Estimated by a model fitted to DFT

R-3c InBO3 (10-14) on R-3c MgCO3 (10-14); ML-r2SCAN+rVV10; ideal work of separation: 1.69 J m⁻²
Fm-3m ScS (100) on Pnma SrHfO3 (010); ML-r2SCAN+rVV10 (remark: this method failed a lab check: work of separation); ideal work of separation: 0.94 J m⁻²
Fd-3m LaRu2 (111) on I4/mmm TiAl3 (001); ML-r2SCAN+rVV10; ideal work of separation: 2.87 J m⁻²
I4/mmm NbGa3 (112) on P3221 SiO2 (10-10); ML-r2SCAN+rVV10 (remark: this method failed a lab check: work of separation); ideal work of separation: 2.39 J m⁻²